Machine-learning estimates, not calculations

P63/mmc Cd(0001) on Fm-3m NaBr(110)
functional: surrogate r²SCAN+rVV10
remark: this method failed a lab check: work of separation
work per unit area to separate the interface into two free surfaces: 0.3 J/m2